crystal & symmetry & case & functional & remark & result \\
\hline
C14H15ClN2 & P2_1 & - & ML-DFT-HSE06 & - & predicted band gap Eg 4.1 eV \\
Hf3Ni on an a-HfSiO4 substrate, interfacial oxygen 2 nm⁻² & - & - & ML-DFT-r2SCAN & a learned potential made the glass; this method failed a lab check & effective work function (EWF) 3.9 eV \\
monoclinic V2O5(001) grown on rhombohedral CrI3(0001) & - & - & ML-r2SCAN+rVV10 with HSE06 band edges & - & valence band offset Ev(V2O5) − Ev(CrI3) -2.3 eV \\
Si0.21875Ge0.75Sn0.03125/Si heterojunction, strained to Si0.875Sn0.125 (110) & - & - & ML-HSE06 + SOC & this method failed a lab check & conduction band offset Ec(Si) − Ec(Si0.21875Ge0.75Sn0.03125) -0.4 eV \\
In0.8125Ga0.1875As/Al0.8125Ga0.1875As0.125P0.875 heterojunction, strained to GaAs (110) & - & - & ML-HSE06 + SOC & this method failed a lab check & conduction band offset Ec(Al0.8125Ga0.1875As0.125P0.875) − Ec(In0.8125Ga0.1875As) 0.5 eV \\
SnNa2Te3 & Cc & - & ML-r2SCAN+rVV10 & - & shear modulus 5 GPa \\
Sn3Zr2Ba & P6/mmm & - & ML-DFT-r2SCAN & - & ΔHf -0.5 eV atom⁻¹ \\
Mn-doped Pt at 600 K & - & - & ML-DFT-r2SCAN & - & Gibbs free energy of grain boundary segregation 0.1 eV \\
In2ZnY2 & Amm2 & - & ML-DFT-r2SCAN & - & unscreened plasma frequency 3.5 eV \\
stack with a mixed oxide of strontium (75%) and aluminum (25%) between amorphous SiO2 and amorphous HfO2 & - & - & ML-DFT-r2SCAN & a learned potential made the glass; this method failed a lab check; the HfO2 is largely crystalline & Vth shift -0.89 V \\
triclinic In4Sn3O12(001) with a rhombohedral YOF(0001) overlayer & - & - & ML-r2SCAN+rVV10 & this method failed a lab check & ideal work of separation 1.0 J m-2 \\
InLiRb2P2(021) & Ibam & - & ML-DFT-r2SCAN & - & ionisation energy 3.1 eV \\
Na2PuF6 & Immm & - & ML-DFT-r2SCAN & - & mh* 16 m_e \\
RuPt7 & Pm-3 & - & ML-DFT-r2SCAN & - & bulk modulus B0 271 GPa \\
amorphous Hf73Lu14Zr13 oxide & - & - & ML-r2SCAN+rVV10 & a learned potential made the glass & Young modulus 145 GPa \\
Ru3ZnLiN5 & P2_1 & - & ML-DFT-HSE06 & - & predicted band gap Eg 0.0 eV \\
AlMoYN & P-62m & - & ML-DFT-r2SCAN & - & predicted band gap Eg 0.0 eV \\
BaSnS3 & C2/c & - & ML-r2SCAN+rVV10 & - & electron band mass 0.7 m_e \\
Ti4C2BiS & Pm & - & ML-DFT-r2SCAN & - & shear modulus 80 GPa \\
Rh2GeSb & Pmc2_1 & - & ML-DFT-r2SCAN & - & ΔHf -0.6 eV atom⁻¹ \\
magnesium gallate (MgGa2O4) & Pna2_1 & neutral O vacancy, under oxygen-rich conditions & ML-DFT-r2SCAN & - & formation energy 4.8 eV \\
B2AsP & I-42d & (110) surface & ML-r2SCAN+rVV10 & - & ionisation energy 5.5 eV \\
crystalline Ni3Al on an a-ZrO2 substrate, interfacial oxygen 7 nm⁻² & - & - & ML-DFT-r2SCAN & a learned potential made the glass & unrelaxed work of adhesion 3.7 J m-2 \\
MnAm2H7 & C2/c & - & ML-DFT-r2SCAN & - & ΔHf -0.4 eV atom⁻¹ \\
Zn-doped hcp-Co at 500 K & - & - & ML-DFT-r2SCAN & - & Gibbs free energy of grain boundary segregation -0.1 eV \\
As34S38Se28 glass & - & - & an ML model of a learned potential & - & density (d) 3.5 g cm⁻³ \\
BaBOF3 & P21/c & - & ML-PBE0 & - & predicted band gap Eg 9.9 eV \\
Fm-3m Co2MnSi(110) on Fm-3m NaCl(100) & - & - & ML-r2SCAN+rVV10 with HSE06 band edges & this method failed a lab check & n-type Schottky barrier height 2.7 eV \\
SrGeSe2 & Pna2_1 & Se vacancy migration, ion charge: -2, path: the easiest & ML-r2SCAN+rVV10 on a learned potential's paths & - & E_mig 0.7 eV \\
Sn3P4 & R-3m & - & ML-r2SCAN+rVV10 & - & ΔHf 0.0 eV atom⁻¹ \\
Y0.65Si0.2Ti0.15O0.67N0.67 glass & - & - & ML-r2SCAN+rVV10 & a learned potential made the glass & mass per unit volume 4.7 g cm⁻³ \\
SiTe2 & I-42d & (100) surface, from the bulk band edges & ML-DFT-HSE06 & - & ionisation energy 5.7 eV \\